Approximate values from a learned model (not calculations)

With ML-r²SCAN, we obtain for Hf23Ni24Ta53 amorphous alloy (remark: a learned potential made the glass) a volumetric mass density of 14.59 g/cm³.